Estimates for ideal, clean interfaces

Calculations on cubic ScNi2 (100) on a cubic trivanadium silicide (100) substrate with ML-predicted r2SCAN+rVV10 yield a work of separation per unit area of 4.81 J/m2.

With ML-predicted r2SCAN+rVV10, we obtain for trigonal IrGe4 (0001) on a cubic NdMg2 (111) substrate a work of separation per unit area of 3.13 J/m2.

Calculations on cubic VIr3 (110) on an orthorhombic disilicon dinitride oxide (100) substrate with ML-predicted r2SCAN+rVV10 (remark: this method failed a lab check: work of separation) yield a work of separation per unit area of 3.35 J/m2.

With ML-predicted r2SCAN+rVV10, we obtain for tetragonal tin (110) on a hexagonal potassium bismuthide (10-10) substrate (remark: this method failed a lab check: work of separation) a work of separation per unit area of 0.69 J/m2.

Calculations on hexagonal vanadium diboride (10-11) on a hexagonal beryllium oxide (10-10) substrate with ML-predicted r2SCAN+rVV10 (remark: this method failed a lab check: work of separation) yield a work of separation per unit area of 0.78 J/m2.

With ML-predicted r2SCAN+rVV10, we obtain for tetragonal molybdenum dioxide (100) on a hexagonal hafnium (0001) substrate a work of separation per unit area of 4.22 J/m2.

Calculations on orthorhombic palladium monosilicide (101) on a titanium disilicide (010) (Fddd) substrate with ML-predicted r2SCAN+rVV10 yield a work of separation per unit area of 2.54 J/m2.

With ML-predicted r2SCAN+rVV10, we obtain for monoclinic arsenic telluride (201) on a rhombohedral antimony triiodide (10-11) substrate a work of separation per unit area of 0.19 J/m2.

Calculations on orthorhombic dinickel silicide (101) on a cubic lead (111) substrate with ML-predicted r2SCAN+rVV10 yield a work of separation per unit area of 2.08 J/m2.

Calculations on Fm-3m ThN(100) on Pnnm NiSb2(010) with ML-predicted r2SCAN+rVV10 yield a work of separation per unit area of 1.7 J/m2.

Calculations on monoclinic cobalt monogermanide (001) on a cubic holmium monosulfide (100) substrate with ML-predicted r2SCAN+rVV10 yield a work of separation per unit area of 2.35 J/m2.

With ML-predicted r2SCAN+rVV10, we obtain for hexagonal YGa2 (0001) on a tetragonal iron platinum (101) substrate a work of separation per unit area of 3.29 J/m2.

Calculations on cubic potassium telluride (110) on an orthorhombic lanthanum yttrium oxide (100) substrate with ML-predicted r2SCAN+rVV10 yield a work of separation per unit area of 0.86 J/m2.

Calculations on cubic diiridium phosphide (111) on a cubic sodium hydride (100) substrate with ML-predicted r2SCAN+rVV10 (remark: this method failed a lab check: work of separation) yield a work of separation per unit area of 1.75 J/m2.

Calculations on hexagonal tungsten disulfide (0001) on a tetragonal praseodymium oxychloride (001) substrate with ML-predicted r2SCAN+rVV10 yield a work of separation per unit area of 0.23 J/m2.

Calculations on Si-ended trivanadium silicide (111) covered by Pt3Sn (111) with ML-predicted r2SCAN+rVV10 (remark: this method has passed no lab check, and failed one on pairs that react) yield an interface separation energy of 3.72 J/m2.

With ML-predicted r2SCAN+rVV10, we obtain for orthorhombic barium zinc oxysulfide (011) on a trigonal CaZn2P2 (0001) substrate a work of separation per unit area of 0.81 J/m2.

With ML-predicted r2SCAN+rVV10, we obtain for indium tantalate (010) covered by lead (111) (remark: this method failed a lab check: a work of adhesion's change between two substrates) an interface separation energy of 0.67 J/m2.

Calculations on Fm-3m Pt(110) on Pnma Ir2Si(001) with ML-predicted r2SCAN+rVV10 yield a work of separation per unit area of 3.84 J/m2.

With ML-predicted r2SCAN+rVV10, we obtain for cubic iron (111) on a hexagonal beryllium (0001) substrate a work of separation per unit area of 4.1 J/m2.

With ML-predicted r2SCAN+rVV10, we obtain for Cu(111) on Hf-ended SrHfO3(101) (orthorhombic perovskite structure) (remark: this method failed a lab check: a work of adhesion's change between two substrates) an interface separation energy of 1.26 J/m2.

Calculations on cubic palladium (100) on a cubic zinc gallate (100) substrate with ML-predicted r2SCAN+rVV10 (remark: this method failed a lab check: work of separation) yield a work of separation per unit area of 1.56 J/m2.

With ML-predicted r2SCAN+rVV10, we obtain for hexagonal niobium nitride (10-10) on a cubic TbMg (100) substrate a work of separation per unit area of 3.2 J/m2.

With ML-predicted r2SCAN+rVV10, we obtain for P63/mcm Ti5Si3(0001) on Im-3m K(100) a work of separation per unit area of 0.94 J/m2.